Approximate values from a learned model for known or invented materials (not first-principles results).

When Ag on S's site in Ba4AgGaS6 (P21/c) is calculated with ML-r2SCAN with HSE06 band edges (remark: further charges may be stable), the (0/-) defect level above the top of the valence band is 2.21 eV.
When Sb on Se's site in Nb2Se9 (P-1) is calculated with ML-DD-RSH-CAM (remark: further charges may be stable), the (0/-) defect level above the top of the valence band is 0.78 eV.
When N on O's site in BiB2O4F (P32) is calculated with ML-r2SCAN with HSE06 band edges (remark: further charges may be stable), the (0/-) defect level above the top of the valence band is 2.03 eV.
When a Sb substitutional on Al (SbAl) in monoclinic strontium monoaluminate is calculated with ML-hybrid DFT (HSE06) (remark: further charges may be stable), the (0/-) defect level above the top of the valence band is 5.02 eV.
When Mn on Si's site in CuAlSi2N4 (I-4) is calculated with ML-hybrid DFT (HSE06) (remark: further charges may be stable), the (0/-) defect level above the top of the valence band is 1.49 eV.
When Zr on Y's site in YBO2Se (Cmc21) is calculated with ML-r2SCAN with HSE06 band edges (remark: further charges may be stable), the (0/-) defect level above the top of the valence band is 3.00 eV.
We ran ML-r2SCAN with HSE06 band edges on a vacancy on the O sublattice (VO) in orthorhombic GeLi2OS2 (Cmc21, no. 36) (remark: further charges may be stable) and found that its (0/-) defect level above the top of the valence band is 3.46 eV.
We ran ML-r2SCAN+rVV10 with HSE06 band edges on interstitial H in BaAg2GeSe4 (I222) (remark: further charges may be stable) and found that its (0/-) defect level above the top of the valence band is 0.06 eV.
We ran ML-hybrid DFT (HSE06) on a vacancy on the Zn sublattice (VZn) in triclinic CuInPdSe7Zn4 (P-1, no. 2) (remark: further charges may be stable) and found that its (0/-) defect level above the top of the valence band is 0.27 eV.
When N on the Se site (NSe) in orthorhombic AlNSe2Zn2 (P212121, no. 19) is calculated with ML-r2SCAN with HSE06 band edges (remark: further charges may be stable), the (0/-) defect level above the top of the valence band is 0.32 eV.
When a K substitutional on Ba (KBa) in tetragonal Ba2CdO6Te (I4/m, no. 87) is calculated with ML-r2SCAN with HSE06 band edges (remark: further charges may be stable), the (0/-) defect level above the top of the valence band is 0.58 eV.
When a Co substitutional on Mg (CoMg) in cubic ordered Mg0.75Zn0.25O (P-43m, no. 215) is calculated with ML-hybrid DFT (HSE06) (remark: further charges may be stable), the (0/-) defect level above the top of the valence band is 4.70 eV.